Surrogate-model predictions

ML-estimated r2SCAN+rVV10 gives a K (110)/polar orthorhombic hafnia-structured HfO2 (100) stack (remark: this method failed a lab check: a work of adhesion's change between two substrates) a work of separation of 0.82 J m-2.

ML-estimated r2SCAN+rVV10 predicts that I4/mmm Bi2O2Se(103) on R-3m Bi2Te2S(0001) has a work of separation of 0.37 J m-2.

ML-estimated r2SCAN+rVV10 predicts that a rhombohedral Bi2Te3 (0001)/rhombohedral RbLaSe2 (0001) junction has a work of separation of 0.24 J m-2.

ML-estimated r2SCAN+rVV10 predicts that a cubic YRh2 (110)/TiO2 (101) (I41/amd) junction (remark: this method failed a lab check: work of separation) has a work of separation of 1.93 J m-2.